Neural-network predictions for real and hypothetical materials

According to ML-r²SCAN, Sr₂RaCrO₆ (space group Immm) has a normalized volume derivative of the magnetic moment, (V/M)(dM/dV) of 0.39.